# Output of a DFT surrogate for known or invented materials (not calculations)

Formula  Symmetry  Theory  Resistivity times mean free path along worst axis [×10⁻¹⁶ Ω m²]
ZrV$_{4}$Ni$_{4}$P$_{4}$  Pbcm  ML-r²SCAN  47.7